Machine-learning estimates, not calculations

ML-estimated r2SCAN+rVV10 gives fcc Pd(110) on top of InSe(0001) (P-6m2) (remark: this method failed a lab check: work of separation) a separation work of 1.23 J m⁻².

ML-estimated r2SCAN+rVV10 gives tetragonal Zr2Ni(101) on top of delafossite PtCoO2(01-12) a separation work of 4.15 J m⁻².

ML-estimated r2SCAN+rVV10 predicts that monoclinic Co2Al9(001) on top of orthorhombic RbO(001) (remark: this method failed a lab check: work of separation) has a separation work of 0.3 J m⁻².

ML-estimated r2SCAN+rVV10 gives tetragonal Nb5Te4(110) on top of hexagonal Mo2GaC(10-10) a separation work of 0.96 J m⁻².

ML-estimated r2SCAN+rVV10 gives P-3m1 PtTe2(0001) on Fm-3m Co(111) a separation work of 1.79 J m⁻².

ML-estimated r2SCAN+rVV10 gives I-43d Bi4Si3O12(100) on Fm-3m PbTe(100) a separation work of 0.36 J m⁻².

ML-estimated r2SCAN+rVV10 gives hexagonal Ti2InN(0001) on top of cubic LaPb3(111) a separation work of 2.83 J m⁻².

ML-estimated r2SCAN+rVV10 predicts that P63/mmc Mg(0001) on P-4m2 InGaP2(100) [zincblende (110)] (remark: this method failed a lab check: work of separation) has a separation work of 1.15 J m⁻².

ML-estimated r2SCAN+rVV10 gives Fm-3m NdSb(100) on Fd-3m C(110) (remark: this method failed a lab check: work of separation) a separation work of 2.33 J m⁻².

ML-estimated r2SCAN+rVV10 gives hexagonal VB2(10-12) on top of rhombohedral Ni3C(10-14) a separation work of 4.63 J m⁻².

ML-estimated r2SCAN+rVV10 predicts that P63/mmc Pt2B(0001) on Pnnm FeAs2(001) (remark: this method failed a lab check: work of separation) has a separation work of 2.99 J m⁻².

ML-estimated r2SCAN+rVV10 predicts that L10 NbIr(110) on top of rock-salt NdTe(100) has a separation work of 2.39 J m⁻².